Calculated results with some random noise added

1. polar orthorhombic HfO2, C at an O site next to N in place of one O atom: approximate HSE06 binding energy, neutral complex from neutral partners 3.17 eV
2. α-Al2O3 (R-3c), F on the O site beside Ca at an Al site: approximate HSE06 binding energy (positive if they attract) (Ca_Al(-1) + F_O(-1) → Ca_Al–F_O(-2)) 0.51 eV
3. zinc-blende GaAs (F-43m), nitrogen on the arsenic site next to zinc replacing a gallium atom: approximate HSE06 binding energy (positive if they attract) (between neutral defects) 0.3 eV
4. baddeleyite (ZrO2), C in place of one O atom next to Nb on the Zr site: approximate HSE06 energy gain upon C_O(+2) + Nb_Zr(+1) → C_O–Nb_Zr(+3) 0.33 eV